Surrogate-model predictions for possibly hypothetical materials (not calculations).

With ML-DFT-r2SCAN, we obtain for PdZn on GaN(000-1) an interface energy of 1.68 J/m².